Formula  Space group  Functional  Estimated band gap E$_{g}$ [eV]
Ga16 O46 Si7 Sr7 Zn1  P6$_{4}$  ML-hybrid DFT (HSE06)  5.19